Machine-learning estimates, not calculations

- 3C-SiC in F-43m, interstitial Cr with the Ti-on-C substitution as its nearest neighbour: ML-HSE06 pair binding energy for a Fermi level at mid-gap 0.86 eV
- CuAu-type InGaAs2, Be substituting for Ga immediately neighbouring Ag at a site normally held by In, an ordered alloy: ML-estimated HSE06 pair binding energy at total charge 0 0.13 eV
- diamond cubic Si in Fd-3m, Cr_i defect and Ag occupying one Si site side by side: ML-estimated HSE06 binding energy (positive if they attract) (Fermi level at the valence band's top) 0.87 eV
- AlN, interstitially diffusing Sb [0], wurtzite: estimated r2SCAN long-range migration barrier 1.31 eV
- zinc-blende ZnS in F-43m, Te_S-Fe_i pair: estimated HSE06 Fermi-level-dependent binding energy at the conduction band's bottom 0.18 eV
- germanium, Sb_Ge-K_i pair: ML-HSE06 (remark: shallow levels aren't counted) thermodynamic +2/0 level above the valence band 0.66 eV
- GaN, F atom at an interstitial site in charge state +1, wurtzite: ML-estimated r2SCAN energy barrier for diffusion (excluding formation) 1.84 eV
- HfZrO4 in Pc, As at an O site paired with Ga at a Hf site, an ordered alloy: ML-HSE06 binding energy for all-neutral constituents 3.07 eV